Estimates, from a fitted model

Table. ML-estimated lattice parameter [ångströms].
SrCu2GeS3.44O0.56 (P32) is 6.92
Cs4Cu3Cl10 (I-42d) is 8.65
TbSnSb (P6/mmm) is 4.958
Na2TiMoO6 (P213) is 6.84
Zn4Lu (I4/m) is 6.98
AlNaS0.98Se1.02 (R-3m) is 4.358
TaGePt (F-43m) is 5.467
TePtF (P-62m) is 4.219
Sr2InPCoO3 (P4/nmm) is 3.982
Lu26Pd9Pt8 (P4/mbm) is 8.74
Y2Cr0.53Ga0.47SbO7 (Fd-3m) is 10.15
SGaBiCl4 (I-4) is 10.36
AlCoHo3S7 (P6_3) is 9.58
TbLiO2 (R-3m) is 4.083
SmMn2Si1.7Ge0.3 (I4/mmm) is 3.985
Ni2HgBr2O2 (I4/mmm) is 4.986
Co(FeSi)6 (P6/mmm) is 5.316
CsCr0.96Fe0.04F4 (P-62m) is 9.80
BaMg4Cu9 (I4/mcm) is 7.90
Ni3.86Fe0.14Nb2O9 (P-3c1) is 5.139
CsRb2AlBr6 (Fm-3m) is 11.62
MnSbBr (F-43m) is 7.09
Sr3Pt4C4 (I-43m) is 5.794
Nb9Sb7Pd (P-6) is 9.66
Pr5Al4I4 (I4/mcm) is 7.30
Cd0.72Sr0.28F2 (Fm-3m) is 5.806
Fe0.84Co0.16Si (P2_13) is 5.307
SrMg0.7488Cd0.1872Sb2 (P4/nmm) is 5.652
Ca19Ag8O7 (Fm-3m) is 8.03
KAs3 (I4/mmm) is 8.17
Sc2MnO4 (Fd-3m) is 9.15
Nb2As0.12S0.88C (P6_3/mmc) is 3.322